Approximate values: calculated results with some random noise added.

The approximate HSE prediction for the (-/2-) level's depth below the conduction band minimum of the carbon–gold complex (C(i)–Au(Si)) in diamond cubic silicon (remark: Au_Si–C_i(-1) can rearrange into a lower defect; Au_Si–C_i can rearrange into a lower defect) is about 0.27 eV.
The value we adopt for the approximate HSE (2+/+) level's depth below the conduction band minimum of Ge on Ga's site next to interstitial O in beta-Ga2O3 (C2/m) is 3.4 eV.
Q: What is the approximate HSE (3-/4-) level's depth below the conduction band minimum for a vacancy of O next to a vacancy of Si in Si2N2O (Cmc21) (remark: v_O–v_Si(-3) may not be converged; v_O–v_Si(-4) may not be converged)? A: 0.90 eV.
Based on approximate HSE, the (2+/+) level's depth below the conduction band minimum for the phosphorus–gold complex (P(Si)–Au(Si)) in c-silicon (remark: at or just beyond a band edge in HSE06) is estimated at 1.44 eV.
